Properties predicted by machine learning for materials that may not exist (not first-principles results)

With ML-r²SCAN+U, we obtain for monoclinic Bi2CaMoO6 in C2/c a splitting between the top valence band and the next same-spin band of 0.009 eV.